Surrogate-model predictions

[surrogate r2SCAN+rVV10] Pm-3m NiAl(110) on P63/mcm Ta5N6(0001): work per unit area to separate the interface into two free surfaces = 2.62 J m-2
[surrogate r2SCAN+rVV10] tetragonal InPS4 (100) on tetragonal BaHI (001): work per unit area to separate the interface into two free surfaces = 0.2 J m-2
[surrogate r2SCAN+rVV10] tetragonal MgF2 (100) on rhombohedral SmSI (0001): work per unit area to separate the interface into two free surfaces = 0.18 J m-2
[surrogate r2SCAN+rVV10] Fd-3m ZrW2(110) on Im-3m Fe(110): work per unit area to separate the interface into two free surfaces = 4.5 J m-2
[surrogate r2SCAN+rVV10] hexagonal YCu5 (0001) on tetragonal Ta2Se (001): work per unit area to separate the interface into two free surfaces = 1.15 J m-2
[surrogate r2SCAN+rVV10] RuAl (110)/tungsten carbide-structured MoC (10−11) (remark: this method has passed no lab check, and failed one on pairs that react): reversible work per unit area to separate the interface into two free surfaces = 3.95 J m-2
[surrogate r2SCAN+rVV10] Fm-3m PbSe(100) on R-3m RbTbSe2(0001): work per unit area to separate the interface into two free surfaces = 0.24 J m-2
[surrogate r2SCAN+rVV10] CuPd (110)/calcite-structured CaCO3 (10−14) (remark: this method failed a lab check: a work of adhesion's change between two substrates): reversible work per unit area to separate the interface into two free surfaces = 0.73 J m-2
[surrogate r2SCAN+rVV10] Im-3m K(110) on F-43m ZnS(110) (remark: this method failed a lab check: work of separation): work per unit area to separate the interface into two free surfaces = 0.51 J m-2
[surrogate r2SCAN+rVV10] spinel ZnRh2O4 (111) on hexagonal perovskite Ba5Nb4O15 (0001): work per unit area to separate the interface into two free surfaces = 1.98 J m-2
[surrogate r2SCAN+rVV10] tetragonal Ba2CaWO6 (110) on pyrite-type PtAs2 (100): work per unit area to separate the interface into two free surfaces = 1.27 J m-2
[surrogate r2SCAN+rVV10] bct In (101) on tetragonal CuAlSe2 (103) (remark: this method failed a lab check: work of separation): work per unit area to separate the interface into two free surfaces = 0.74 J m-2
[surrogate r2SCAN+rVV10] cubic BaO (100) on tetragonal ZnSnP2 (110): work per unit area to separate the interface into two free surfaces = 0.78 J m-2
[surrogate r2SCAN+rVV10] hexagonal Sr (0001) on hexagonal YGa2 (10-11): work per unit area to separate the interface into two free surfaces = 1.61 J m-2
[surrogate r2SCAN+rVV10] orthorhombic BaI2 (001) on rhombohedral La2GeI2 (0001): work per unit area to separate the interface into two free surfaces = 0.16 J m-2
[surrogate r2SCAN+rVV10] rhombohedral CsICl2 (01-12) on tetragonal BaTiO3 (110): work per unit area to separate the interface into two free surfaces = 0.5 J m-2
[surrogate r2SCAN+rVV10] R-3m PdCoO2(0001) on Pm-3m HfRu(100): work per unit area to separate the interface into two free surfaces = 6.55 J m-2
[surrogate r2SCAN+rVV10] orthorhombic Pb3O4 (100) on orthorhombic Sr3GeO (001): work per unit area to separate the interface into two free surfaces = 1.72 J m-2
[surrogate r2SCAN+rVV10] CrSi2-type TaGe2 (0001) on cubic Laves phase NdMg2 (100): work per unit area to separate the interface into two free surfaces = 2.55 J m-2
[surrogate r2SCAN+rVV10] hexagonal TiB2 (10-11) on tetragonal CdZnTe2 (001) [zincblende (100)] (remark: this method failed a lab check: work of separation): work per unit area to separate the interface into two free surfaces = 1.01 J m-2
[surrogate r2SCAN+rVV10] orthorhombic BaAu2P4 (001) on tetragonal CdZnTe2 (100) [zincblende (110)]: work per unit area to separate the interface into two free surfaces = 0.63 J m-2
[surrogate r2SCAN+rVV10] cubic Sr3SnO (110) on hexagonal LaGa2 (10-11): work per unit area to separate the interface into two free surfaces = 0.86 J m-2
[surrogate r2SCAN+rVV10] oP10-CrB4 (100) on chalcopyrite MgGeAs2 (100) (remark: this method failed a lab check: work of separation): work per unit area to separate the interface into two free surfaces = 3.16 J m-2
[surrogate r2SCAN+rVV10] I4/mcm W2B(101) on Pm-3m YbIn(100): work per unit area to separate the interface into two free surfaces = 3.23 J m-2
[surrogate r2SCAN+rVV10] monoclinic TaTe2 (20-1) on TiSi2 (010) [Cmcm]: work per unit area to separate the interface into two free surfaces = 1.31 J m-2
[surrogate r2SCAN+rVV10] cubic RbAu (100) on monoclinic Sb2AsS2 (20-1): work per unit area to separate the interface into two free surfaces = 0.55 J m-2
[surrogate r2SCAN+rVV10] cubic SrPd2 (111) on hexagonal Ti (10-11): work per unit area to separate the interface into two free surfaces = 2.52 J m-2
[surrogate r2SCAN+rVV10] P63/mmc Sm(0001) on I4/mcm Ni2B(110): work per unit area to separate the interface into two free surfaces = 3.93 J m-2
[surrogate r2SCAN+rVV10] Pm-3m LaB6(111) on Fm-3m Al(110): work per unit area to separate the interface into two free surfaces = 1.32 J m-2
[surrogate r2SCAN+rVV10] cubic LaH2 (110) on tetragonal CuAlS2 (101) (remark: this method failed a lab check: work of separation): work per unit area to separate the interface into two free surfaces = 1.26 J m-2
[surrogate r2SCAN+rVV10] B35 CoSn (10-10) on hexagonal Nb5N6 (10-10): work per unit area to separate the interface into two free surfaces = 3.13 J m-2
[surrogate r2SCAN+rVV10] tetragonal Ba2PbO4 (001) on orthorhombic RuAs2 (101): work per unit area to separate the interface into two free surfaces = 1.51 J m-2